Surrogate-model predictions

ML-estimated HSE06 gives the Si_O-Y_Hf complex in monoclinic HfO2 a binding energy (positive if they attract) (between neutral defects) of 3.01 eV.

ML-predicted HSE06 predicts that Al on the C sublattice adjacent to an extra N atom between lattice sites in 4H-SiC (remark: shallow levels aren't counted) has a 0/-1 level, VBM-referenced of 2.38 eV.

ML-HSE06 predicts that diffusing Zn interstitials with charge 0 in wurtzite GaN has a migration barrier of 0.75 eV.